Surrogate-model predictions

theta-Al2O3 (C2/m), Y on Al's site next to interstitial C / ML-estimated HSE06 / binding energy (positive if they attract) (Y_Al(0) + C_i(+1) → Y_Al–C_i(+1)) 0.24 eV
cubic CeO₂, titanium-hydrogen pair (Ti_{Ce}–Hᵢ) / ML-HSE06 / binding energy (positive if they attract) (Ti_Ce(-1) + H_i(0) → Ti_Ce–H_i(-1)) 0.69 eV
GaN, vacancy-manganese pair (Vac_{Ga}–Mnᵢ) / ML-HSE06 (remark: shallow levels aren't counted) / transition level below conduction band (+1/0) 2.02 eV
AlN, beryllium-molybdenum pair (Be_{Al}–Mo_{Al}) / ML-HSE06 (remark: shallow levels aren't counted) / transition level above valence band (+1/0) 2.44 eV
GeO₂ (P4₂/mnm), arsenic interstitial migration, rutile, -1 charge state / estimated HSE06 / migration barrier 1.07 eV
zinc-blende SiGe (F-43m), N on Ge's site next to a vacancy of Ge, an ordered alloy / surrogate HSE06 / binding energy (positive if they attract) (N_Ge(0) + v_Ge(-1) → N_Ge–v_Ge(-1)) 1.15 eV
rhombohedral LaAlO₃ (R3̄c), beryllium-potassium pair (Be_{Al}–K_{Al}) / ML-predicted HSE06 (remark: shallow levels aren't counted) / transition level below conduction band (-2/-3) 3.42 eV
YF₃ (Pnma), hafnium interstitial migration, orthorhombic, +2 charge state / ML-predicted HSE06 / migration barrier 1.8 eV
Ga₂O₃ (C2/m), chromium interstitial migration, β-phase, +2 charge state / surrogate r2SCAN / migration barrier 0.66 eV
α-quartz SiO₂ (P3₂21), arsenic-potassium pair (As_{Si}–Kᵢ) / surrogate HSE06 (remark: shallow levels aren't counted) / transition level above valence band (+1/0) 3.02 eV
InP, calcium-vacancy pair (Ca_{In}–Vac_{In}) / ML-predicted HSE06 / binding energy (positive if they attract) (Fermi level at mid-gap) 0.66 eV
hexagonal La2O3 (P-3m1), Mg on La's site next to Y on La's site / estimated HSE06 / binding energy (positive if they attract) (Mg_La(+1) + Y_La(0) → Mg_La–Y_La(+1)) 0.31 eV
monoclinic ZrO₂, calcium-gallium pair (Ca_{Zr}–Ga_{O}) / ML-estimated HSE06 / binding energy (positive if they attract) (Ca_Zr(-2) + Ga_O(+3) → Ca_Zr–Ga_O(+1)) 1.95 eV
anatase (TiO₂), beryllium-vacancy pair (Be_{Ti}–Vac_{Ti}) / estimated HSE06 / binding energy (positive if they attract) (between neutral defects) 1.08 eV
4H-SiC (P6₃mc), lithium-magnesium pair (Li_{Si}–Mg_{Si}) / surrogate HSE06 / binding energy (positive if they attract) (Li_Si(-3) + Mg_Si(-2) → Li_Si–Mg_Si(-5)) -2.56 eV
AlAs (F-43m), Li migration by the vacancy mechanism, zinc-blende, on Al's site, paired with a vacancy of Al, charge -5 / surrogate r2SCAN / migration barrier 1.76 eV